We used a machine-learned model to estimate what the named method would give for every value below; these are not calculations or measurements. Some random noise has been added.

We consider Sc at an interstitial site at the buried interface of Ca-covered Si(111) (remark: an idealized interface), for which the surrogate r2SCAN interface segregation energy is -1.7 eV.
For a system consisting of C at an interstitial site at the interface of MoAl5 on Ge(111) (remark: an idealized interface), the surrogate r2SCAN solute segregation energy (energy with the dopant at its preferred interface site less that with it in the semiconductor) is about -3.0 eV.
Estimated minimum segregation energy (interface minus semiconductor interior, at the most favourable site) for one S atom in an interstitial position at the junction of amorphous TiO2 and Ge(001) (remark: an idealized interface; a learned potential made the glass) (surrogate r2SCAN): about -0.8 eV.
The entry for the Hf_i defect at the interface that Si(111) forms with In (remark: an idealized interface) records the surrogate r2SCAN interfacial segregation energy (energy at the preferred interface site, taking the semiconductor interior as zero) as -1.3 eV.
Next is Sb at a site normally held by Si at the boundary between Si(110) and a film of Hf2Au (remark: an idealized interface), where surrogate r2SCAN puts the interfacial dopant segregation energy at -1.2 eV.
Note on one Zn atom in an interstitial position where Er meets Si(111) (remark: an idealized interface): interface segregation energy with surrogate r2SCAN is -2.4 eV.
In the case of a substitutional Te atom at the interface between amorphous Al2O3 and Si3Ge(001) (remark: an idealized interface; a learned potential made the glass), the interfacial dopant segregation energy from surrogate r2SCAN is about -1.8 eV.
The predicted energy of segregation (dopant at the optimal interface site minus dopant in the semiconductor) for Se on the Si sublattice at the interface between Sn and Si(111) (remark: an idealized interface), using surrogate r2SCAN, is about -2.2 eV.
Our surrogate r2SCAN estimate of the interfacial segregation energy for Pd5B2 on Ge(001) with the Na interstitial at the interface (remark: an idealized interface) is about -1.8 eV.
Within surrogate r2SCAN, the interface segregation energy for a single Sb atom replacing Si where TiRu meets Si(001) (remark: an idealized interface) comes to about -0.79 eV.
The surrogate r2SCAN number for the interface segregation energy of Sb substituting for Si at the junction of Zr2Si and SiGe(001) (remark: an idealized interface) is about -1.9 eV.
Estimated dopant segregation energy (positive if the dopant prefers the semiconductor interior to every interface site) for one B atom in place of a host Si atom at the buried interface of BaGe6-covered Si(110) (remark: an idealized interface) (surrogate r2SCAN): -0.45 eV.
